Q: What does ML-r²SCAN give for Ta4TcW2N2 [P-6m2]?
A: The predicted bandgap is 0.00 eV.